# Neural-network predictions for possibly hypothetical materials (not calculations)

crystal; space group; functional; inverse volume compressibility [GPa]
Ag2HfGe; Fm-3m, #225; ML-r2SCAN meta-GGA; 119